Values estimated by a neural network

compound	theory	remark	result
AlAs–Al$_{0.6875}$Ga$_{0.3125}$As$_{0.9375}$P$_{0.0625}$ heterointerface grown on AlAs$_{0.875}$P$_{0.125}$(001)	ML-HSE06 with spin–orbit coupling	this method failed a lab check	electron barrier from AlAs into Al$_{0.6875}$Ga$_{0.3125}$As$_{0.9375}$P$_{0.0625}$ 0.15 eV
CdS–In$_{0.875}$Ga$_{0.125}$As$_{0.3125}$P$_{0.6875}$ heterointerface grown on InP(001)	ML-HSE06 with spin–orbit coupling	this method failed a lab check	electron barrier from CdS into In$_{0.875}$Ga$_{0.125}$As$_{0.3125}$P$_{0.6875}$ 0.06 eV
GaAs0.9375P0.0625/AlAs0.8125Sb0.1875 on GaAs0.8125P0.1875(110)	ML-HSE06 with spin–orbit coupling	this method failed a lab check	electron barrier from GaAs$_{0.9375}$P$_{0.0625}$ into AlAs$_{0.8125}$Sb$_{0.1875}$ -0.26 eV
InGaAs (In content 81.25%)–InAlP (In content 93.75%) heterointerface grown on InP(001)	ML-HSE06 with spin–orbit coupling	this method failed a lab check	electron barrier from In$_{0.8125}$Ga$_{0.1875}$As into In$_{0.9375}$Al$_{0.0625}$P 0.52 eV
InAs–InAlAs (In content 43.75%) heterointerface grown on In$_{0.375}$Al$_{0.625}$As(001)	ML-HSE06 with spin–orbit coupling	this method failed a lab check	electron barrier from InAs into In$_{0.4375}$Al$_{0.5625}$As 0.80 eV
InAs–In$_{0.3125}$Al$_{0.125}$Ga$_{0.5625}$As$_{0.5}$Sb$_{0.5}$ heterointerface grown on InAs(001)	ML-HSE06 with spin–orbit coupling	this method failed a lab check	electron barrier from InAs into In$_{0.3125}$Al$_{0.125}$Ga$_{0.5625}$As$_{0.5}$Sb$_{0.5}$ 0.53 eV
In$_{0.0625}$Al$_{0.875}$Ga$_{0.0625}$N–InAlN (In content 12.5%) heterointerface grown on AlN(0001)	ML-HSE06 with spin–orbit coupling	this method failed a lab check	electron barrier from In$_{0.0625}$Al$_{0.875}$Ga$_{0.0625}$N into In$_{0.125}$Al$_{0.875}$N -0.34 eV
Ge–In$_{0.25}$Ga$_{0.75}$As$_{0.25}$Sb$_{0.75}$ heterointerface grown on Ge(110)	ML-HSE06 with spin–orbit coupling	this method failed a lab check	electron barrier from Ge into In$_{0.25}$Ga$_{0.75}$As$_{0.25}$Sb$_{0.75}$ -0.17 eV
AlAsSb (Sb content 93.75%)–InAlSb (In content 18.75%) heterointerface grown on InP(001)	ML-HSE06 with spin–orbit coupling	this method failed a lab check	electron barrier from AlAs$_{0.0625}$Sb$_{0.9375}$ into In$_{0.1875}$Al$_{0.8125}$Sb -0.07 eV
MgSSe (Se content 18.75%)–GeSn (Sn content 9.375%) heterointerface grown on GaAs(110)	ML-HSE06 with spin–orbit coupling	this method failed a lab check	electron barrier from MgS$_{0.8125}$Se$_{0.1875}$ into Ge$_{0.90625}$Sn$_{0.09375}$ -0.63 eV
InAlN (In content 12.5%)–InAlN (In content 25%) heterointerface grown on ZnO(0001)	ML-HSE06 with spin–orbit coupling	this method failed a lab check	electron barrier from In$_{0.125}$Al$_{0.875}$N into In$_{0.25}$Al$_{0.75}$N -0.53 eV
InGaAs (In content 50%)–Al$_{0.5}$Ga$_{0.5}$As$_{0.75}$Sb$_{0.25}$ heterointerface grown on InP(001)	ML-HSE06 with spin–orbit coupling	this method failed a lab check	electron barrier from In$_{0.5}$Ga$_{0.5}$As into Al$_{0.5}$Ga$_{0.5}$As$_{0.75}$Sb$_{0.25}$ 0.77 eV
Al$_{0.9375}$Ga$_{0.0625}$P$_{0.75}$Sb$_{0.25}$–Al$_{0.9375}$Ga$_{0.0625}$As$_{0.375}$P$_{0.625}$ heterointerface grown on GaAs$_{0.75}$P$_{0.25}$(001)	ML-HSE06 with spin–orbit coupling	this method failed a lab check	electron barrier from Al$_{0.9375}$Ga$_{0.0625}$P$_{0.75}$Sb$_{0.25}$ into Al$_{0.9375}$Ga$_{0.0625}$As$_{0.375}$P$_{0.625}$ -0.02 eV
InAlAs (In content 12.5%)–AlGaAs (Al content 87.5%) heterointerface grown on GaAs(110)	ML-HSE06 with spin–orbit coupling	this method failed a lab check	electron barrier from In$_{0.125}$Al$_{0.875}$As into Al$_{0.875}$Ga$_{0.125}$As 0.06 eV
In$_{0.875}$Ga$_{0.125}$As$_{0.4375}$P$_{0.5625}$–Al$_{0.8125}$Ga$_{0.1875}$As$_{0.5625}$P$_{0.4375}$ heterointerface grown on GaAs(110)	ML-HSE06 with spin–orbit coupling	this method failed a lab check	electron barrier from In$_{0.875}$Ga$_{0.125}$As$_{0.4375}$P$_{0.5625}$ into Al$_{0.8125}$Ga$_{0.1875}$As$_{0.5625}$P$_{0.4375}$ 0.39 eV
InAs–In$_{0.625}$Al$_{0.375}$As$_{0.5625}$P$_{0.4375}$ heterointerface grown on InP(001)	ML-HSE06 with spin–orbit coupling	this method failed a lab check	electron barrier from InAs into In$_{0.625}$Al$_{0.375}$As$_{0.5625}$P$_{0.4375}$ 0.72 eV